According to ML-DFT (r2SCAN), orthorhombic Ni3Sn4PtRh6 [Ccce] has a Debye temperature of 344 K.

According to ML-r²SCAN+U, rhombohedral ScCrO3 [R-3c] has a largest atomic moment of 2.41 μB.

At the ML-r²SCAN shifted to the HSE06 gap + spin-orbit coupling level, rhombohedral KIO3 [R3m] shows a refractive index at 589 nm (across c) of 2.03.

At the ML-DFT (r2SCAN) level, rhombohedral Ca8AuSe4S3 [R3m] shows a lowest plasma frequency of 0.80 eV.